ML estimates for materials that may not exist (not calculations):

Sr4MgRe2O12 in R3m
functional: ML-r²SCAN
in-plane electron effective mass m*ab: 1.74 m_0

CoCr2TiO6 in R3
functional: ML-r2SCAN+U
in-plane electron effective mass m*ab: 6.5 m_0